Estimated by a model fitted to DFT

We ran ML-r2SCAN meta-GGA on diffusion of C-site As via C vacancies in cubic SiC in F-43m (3C, q = +3) and found that its migration barrier is 6.47 eV.